Source of all values: a machine-learned model estimating the named method's output, not calculations or measurements. Some random noise has been added.

The ML-r2SCAN value of the relaxed work of separation for a layer of Sn(100) on a substrate of TaN(10-11) (ε-TaN structure) with Cl at a coverage of 1/2 ML sandwiched between them (remark: not checked against measurements) is 0.0 J/m².
We consider the defect formed when a vacancy left by a missing P atom captures the Cl interstitial in InP (F-43m) (remark: all defects neutral), for which the ML-HSE06 pair binding energy is 4.4 eV.
For a system consisting of an overlayer of Os(0001) on PbF2(110) (fluorite structure) with 13.2 atoms/nm² of N at the buried interface (remark: not checked against measurements), the ML-r2SCAN relaxed film-substrate work of separation is about 0.1 J/m2.
ML-HSE06 puts the defect-pair binding energy (all species neutral, positive for attraction) for an extra Ta atom between lattice sites and the Ga-on-Si substitution side by side in SiGe, ordered as zinc blende (the real alloy is random) at about 1.7 eV.
We consider Cl at a site normally held by Ge as a nearest neighbour of the Cu_Ge substitutional defect in Ge (Fd-3m), for which the ML-HSE06 binding energy (neutral pair relative to its separate neutral parts, positive if bound) is 1.72 eV.
The short answer is that the ML-r2SCAN solute segregation energy (energy with the dopant at its preferred interface site less that with it in the semiconductor) for Te substituting for Ge at the interface of Y3Si5 (AlB2 type with ordered vacancies) on Ge(001) (remark: an idealized interface) is -4.3 eV.
The ML-HSE06 data give the total binding energy (energy released on assembling the neutral cluster from isolated neutral defects) for the vacancy-dopant cluster SiAlV in germanium as 0.97 eV.
For reference, the ML-HSE06 total binding energy (neutral cluster relative to all its separate neutral parts, positive if bound) for a vacancy whose nearest neighbours include one Be and two As in Si is 5.0 eV.
